Ba3Rh8O16 [#115] by ML-HSE06 hybrid DFT => estimated band-gap energy 0.15 eV
amorphous Ge17Te51S32 by ML-r2SCAN meta-GGA (remark: a learned potential made the glass) => ε(0) 17.7